Learned estimates of DFT results:

Calculations on ZrFe3B [Pm-3m] with ML-DFT (r2SCAN) yield a ΔHf of -0.08 eV per atom.
With ML-RPBE, we obtain for orthorhombic W₃Mn (010) [Cmcm] a RPBE adsorption energy of H of -0.70 eV.
With ML-r2SCAN+rVV10 with HSE06 band edges, we obtain for Nb(110) on top of AlPO₄(10−12) (berlinite structure) a Schottky barrier to the conduction band of 2.69 eV.
Calculations on a-Sb₀.₁₂Te₀.₃₂Se₀.₅₆ with ML-r2SCAN+rVV10 (remark: a learned potential made the glass) yield a density of 5.14 g/cm3.
Calculations on tetragonal CsMo₂Cl₇ [I4₁/amd] with ML-r2SCAN+U+rVV10 yield a predicted energy band gap of 2.87 eV.
With ML-r2SCAN+U and HSE06, we obtain for monoclinic MgVTi₂O₆ [C2/c] a static relative permittivity of 13.0.
With ML-r2SCAN+rVV10 with HSE06 band edges, we obtain for monolayer SnO on Al(111) (remark: this method failed a lab check) a Schottky barrier to the conduction band of 1.57 eV.
Calculations on triclinic C₂₄H₄₀N₂As₂ [P-1] with ML-hybrid DFT (HSE06) yield a predicted energy band gap of 4.25 eV.
Calculations on CdCN₂(01-12) grown on Ba₃GeO(010) with ML-r2SCAN+rVV10 with HSE06 band edges yield an Ev(CdCN₂) - Ev(Ba₃GeO) of -2.23 eV.
With an ML model of a calculation of effective masses (r2SCAN on HSE06's structure, without spin-orbit coupling), we obtain for rhombohedral Sr₃(PO₄)₂ (strontium phosphate) [R-3m] a ⟨mh*⟩ of 3.3 mₑ.
With ML-DD-RSH-CAM, we obtain for F on Se's site in SiSeS [C2/m] (remark: further charges may be stable) a charge-state transition level (+/0) referenced to the VBM of 2.07 eV.
Calculations on TiB(210) on a Ti(10-11) substrate with ML-r2SCAN+rVV10 (remark: this method failed a lab check) yield a work of separation of 4.91 J/m2.
Calculations on HoHg(111) on a GaF₃(11-20) substrate with ML-r2SCAN+rVV10 (remark: this method failed a lab check) yield a work of separation of 2.90 J/m2.
Calculations on triclinic Gd₈S₇Mo₅O₄₈ [P1] with ML-r2SCAN, with HSE06's ε∞ yield a static relative permittivity of 7.8.
With ML-DFT (r2SCAN), we obtain for rhombohedral Ba₃PtGe₈ (01-12) [R32] a vacuum work function of 3.42 eV.
Calculations on cubic RhZn₃Ga [P2₁3] with ML-DFT (r2SCAN) yield a free-carrier plasma frequency of 3.58 eV.